A fitted model's guesses for materials that may not exist (not first-principles results):

## AlGa$_2$BiSe$_6$ (space group C2/c)
ML-r²SCAN+rVV10 results
dE_g/dP: -97 meV/GPa

## HfCaN$_2$ (space group Pnma)
ML-r²SCAN results
dE_g/dP: -16 meV/GPa